Compound & Space group & Case & Theory & Remark & Result \\
\hline
orthorhombic GaHf3BaO5F7 & Ibam & - & ML-r²SCAN & - & mh 3.0 m_e \\
orthorhombic BWO & Cmc21 & (010)-oriented surface & an ML model of the study of adsorption in HSE06 (starting from r²SCAN's structures) & - & HSE06 adsorption energy of OH 2.0 eV \\
rhombohedral AgNiVScSe6 & R3m & - & ML-r²SCAN & - & unscreened plasma frequency 1.9 eV \\
melt-quenched amorphous Ge–Te–Se (30 at.% Ge, 36 at.% Te and 34 at.% Se) & - & - & ML-r²SCAN+D3 & a learned potential made the glass & predicted electronic band gap ignoring tail states 1.2 eV \\
tetragonal CrAcSrO4 & I4mm & (105)-oriented surface & ML-r²SCAN & - & valence band maximum below the vacuum level 3.6 eV \\
melt-quenched amorphous SiGeMgOx (Si:Ge:Mg = 50:45:5) & - & - & ML-r²SCAN+rVV10 & a learned potential made the glass & formation energy -2.4 eV per atom \\
cubic GaOs & Pm-3m & (110)-oriented surface & ML-r²SCAN & - & r²SCAN ΔE_ads(S) -2.1 eV \\
melt-quenched amorphous LaHfAlOx (La:Hf:Al = 59:36:5) & - & - & ML-r²SCAN+rVV10 & a learned potential made the glass & formation energy -3.7 eV per atom \\
Co2HfAl & P-42m & (211) surface & ML-r²SCAN & - & surface energy 2.6 J m⁻² \\
MgBe2O3 & Imm2 & - & ML-HSE06 & - & predicted bandgap energy 6.7 eV \\
Ni3Os on amorphous ZrO2 & - & - & ML-r²SCAN & a learned potential made the glass & unrelaxed work of separation 2.0 J m⁻² \\
Li4(OH)3Br & P21/m & - & ML-r²SCAN & - & electronic contribution to the dielectric constant 2.3 \\
orthorhombic Nb2ZrRa2TeO12 & Pnma & - & ML-r²SCAN & - & mh 5 m_e \\
Mg-doped Cu at 650 K & - & - & ML-r²SCAN & - & free energy of grain boundary segregation -0.5 eV \\
β-Al1.25In0.25Ga0.5O3/β-AlIn0.25Ga0.75O3 on β-Al1.25Ga0.75O3(001) & - & - & an ML model of a dielectric-dependent hybrid + SOC & this method failed a lab check & hole barrier from β-Al1.25In0.25Ga0.5O3 into β-AlIn0.25Ga0.75O3 -0.1 eV \\
CuCoTe4 & C2/m & - & ML-HSE06 & - & predicted bandgap energy 0.0 eV \\
P42/mnm GeO2(100) grown on I4/m XeIF7(001) & - & - & ML-r²SCAN+rVV10 & this method failed a lab check & ideal work of separation 0.1 J m⁻² \\
tetragonal InSr2O3Cl & P-421m & V(In)× center, In-rich growth conditions & ML-r²SCAN & - & energy of formation 7.1 eV \\
tetragonal In2Ba4Te2Se5 & P4/mbm & Te(Se) center & ML-r²SCAN+rVV10 with HSE06 band edges & further charges may be stable & (1+/0) level relative to the valence band maximum 0.2 eV \\
melt-quenched amorphous Ge–Si–Te (2 at.% Ge, 21 at.% Si and 77 at.% Te) & - & - & ML-r²SCAN+D3 & a learned potential made the glass & predicted electronic band gap ignoring tail states 1.2 eV \\
largely disordered Mo3Au/a-Al2O3 interface & - & - & ML-r²SCAN & a learned potential made the glass & unrelaxed work of separation 2.0 J m⁻² \\
Gd3Si5/InP(001) & - & - & ML-r²SCAN & - & interfacial energy σ -0.1 J m⁻² \\
tetragonal NiFeMn6Se12 & P4/mmm & - & ML-r²SCAN & - & bulk modulus B 59 GPa \\
K2PbZrS4 & P2/m & (001) surface, from the bulk band edges & ML-HSE06 & - & valence band maximum below the vacuum level 2.2 eV \\